Machine-learning estimates for real and hypothetical materials:

With ML-r2SCAN meta-GGA, we obtain for CaS3Sn3 (space group Ia-3, No. 206) a formation energy of -0.86 eV/atom.
With ML-r2SCAN meta-GGA, we obtain for the (111) AgBPdPt2 surface (space group P4/mmm, No. 123) a work function of 5.23 eV.
With ML-r2SCAN+rVV10, we obtain for a film of HfN(100) on MoSe2(0001), lattice match 2 (remark: this method failed a lab check) a work of separation of 1.11 J/m².
With an ML model of a learned potential, we obtain for amorphous Se-Ge-Si-Ga (17 at.% Ge, 17 at.% Si and 16 at.% Ga, balance Se) a density of 4.17 g/cm³.
Calculations on β-Al1.5In0.5O3/β-Al1.5Ga0.5O3 on β-Al0.5Ga1.5O3(−201) with an ML model of a dielectric-dependent hybrid + SOC (remark: this method failed a lab check) yield an electron barrier from the first layer into the second of 0.28 eV.
With ML-r2SCAN meta-GGA, we obtain for the (311) Ca2Ta surface (space group Cmmm, No. 65) a work function of 2.91 eV.
With ML-HSE06 + SOC, we obtain for InP/GaAs0.5Sb0.5 on Zn0.9375Cd0.0625S(110) (remark: this method failed a lab check) an electron barrier from the first layer into the second of 0.26 eV.
Calculations on the (010) surface of RbBiGeS4 (space group P21/c) with ML-r2SCAN+rVV10 yield an ionization potential of 5.75 eV.
With ML-r2SCAN with hybrid band edges, we obtain for B0.6Nb0.4O1.9 deposited on GaN (remark: a learned potential made the glass; this method failed a lab check) an electron barrier of 1.36 eV.
Calculations on the (11-20) surface of Y2Mo3O12 (space group R-3c) with ML-r2SCAN meta-GGA yield a surface energy of 0.53 J/m2.
Calculations on BCsKNaP2 (space group P4/nmm, No. 129) with ML-r2SCAN meta-GGA yield an electronic permittivity by r2SCAN of 4.21.
With ML-r2SCAN+rVV10, we obtain for a film of ZrRu(110) on cubic ZnS(100), lattice match 2 (remark: this method failed a lab check) a work of separation of 2.41 J/m².